Ta3WCP (space group P-6m2)
functional: ML-r2SCAN+rVV10
DOS at EF: 0.335 per eV per atom

Rh₅Ga₂Al (space group P4/mmm)
functional: ML-r²SCAN
DOS at EF: 0.589 per eV per atom

La₂NiGeN (space group P2₁/m)
functional: ML-r²SCAN
DOS at EF: 0.475 per eV per atom

Mn₉Ni₂ (space group C2/m)
functional: ML-r²SCAN
DOS at EF: 0.62 per eV per atom

Sc3In2 (space group P63/m)
functional: ML-r²SCAN
DOS at EF: 0.74 per eV per atom

Gd₄RhTe₂Se (space group P2/m)
functional: ML-r2SCAN+rVV10
DOS at EF: 0.516 per eV per atom

Ca₂Mg₁₇ (space group P6₃/mmc)
functional: ML-r²SCAN
DOS at EF: 0.432 per eV per atom

SrNiZn₄ (space group Pmma)
functional: ML-r²SCAN
DOS at EF: 0.488 per eV per atom

Pt₆Zn₅Sb₂ (space group I4/mmm)
functional: ML-r²SCAN
DOS at EF: 0.314 per eV per atom

Na₄Mn₃PbAl₈ (space group R3̄m)
functional: ML-r²SCAN
DOS at EF: 0.324 per eV per atom

V₃NiAs₄ (space group Pm)
functional: ML-r²SCAN
DOS at EF: 0.395 per eV per atom

Ba₃SrPd (space group Pmn2₁)
functional: ML-r2SCAN+rVV10
DOS at EF: 0.65 per eV per atom